# A fitted model's guesses for possibly hypothetical materials

1. MgMnB24C4 [Imm2], (100) surface: ML-r2SCAN meta-GGA ionization energy 4.6 eV
2. Cu2Ga2Se3S [C2], N on S's site: ML-r2SCAN with HSE06 band edges (remark: further charges may be stable) transition level above valence band (0/-1) 0.1 eV
3. tetragonal Ba<sub>7</sub>Hf<sub>4</sub>O<sub>15</sub> [No. 139]: ML-r2SCAN+rVV10 energy of formation -3.5 eV/atom
4. La2ScSn3Ge2Ru [F222]: ML-r2SCAN meta-GGA plasma frequency 2.5 eV
5. R32 Ga7Te10(01-12) on P42/nmc HfO2(100): ML-r2SCAN+rVV10 (remark: this method failed a lab check) work of separation 0.8 J/m²
6. cubic BaLa<sub>2</sub>S<sub>4</sub> [No. 203]: ML-r2SCAN meta-GGA electronic permittivity 4.7
7. triclinic Sr<sub>2</sub>AgF<sub>7</sub> [No. 2]: ML-r2SCAN+rVV10 hole mass 9 m_e
8. tetragonal Ca<sub>2</sub>AlO<sub>3</sub>F [No. 129]: ML-r2SCAN+rVV10 bulk modulus 137 GPa